# Output of a DFT surrogate for real and hypothetical materials (not calculations)

When the Cu₃Ta/a-ZrO₂ interface is calculated with ML-r2SCAN (remark: a learned potential made the glass), the work per unit area to separate the interface without relaxation is 1.55 J m-2.

We ran ML-r2SCAN+D4 on Na₃Ca₂US₆ (sodium calcium uranium sulfide) (C2/m) and found that its directionally averaged lattice thermal conductivity κl at 300 K for a monoisotopic composition (Peierls–Boltzmann equation, r2SCAN) is 3.19 W m⁻¹ K⁻¹.

When amorphous Ca40W30S24La6 oxide is calculated with ML-r2SCAN (remark: a learned potential made the glass), the static k value is 9.8.

When SnTl₂As₂Se₆ (C2/m) is calculated with ML-r2SCAN+rVV10, the E_f is -0.29 eV/atom.

When Ti3W on amorphous HfO2 with 4.5 O/nm² between them is calculated with ML-r2SCAN (remark: a learned potential made the glass), the work per unit area to separate the interface without relaxation is 3.72 J m-2.

We ran ML-r2SCAN on Li₅N (lithium nitride) (P4₂/mnm) and found that its electrical resistivity at 300 K is 13.6 uOhm cm.

We ran ML-r2SCAN+rVV10 on Pt₆Ni₂₃ intermetallic (Fm3̄m) and found that its bulk elastic modulus is 232 GPa.

When Si (100) covered by TiSe, with Sc segregation is calculated with ML-r2SCAN with HSE06 band edges (remark: this method failed a lab check), the electron barrier height is 0.36 eV.

We ran ML-r2SCAN+U on the (011) facet of Ag₂GeO₈Zr₂ (P2₁/c) (from the bulk band edges) and found that its ionisation energy is 6.57 eV.

We ran ML-HSE06 on the (101) facet of MnNdPO (P2₁/m) (from the bulk band edges) (remark: 4f levels left out) and found that its ionisation energy is 4.40 eV.

When a-Ge–Si–Se (23 at.% Ge, 27 at.% Si and 50 at.% Se) is calculated with ML-r2SCAN+rVV10 (remark: a learned potential made the glass), the gravimetric density is 3.85 g/cm3.

When Ga₇AlP₈ (gallium aluminum phosphide) (F4̄3m) is calculated with ML-DD-r2SCANH with spin-orbit coupling, the estimated bandgap is 2.32 eV.